monoclinic KSc3O5 [P21/m] / ML-r2SCAN+rVV10 / average volume per atom 13.2 A^3/atom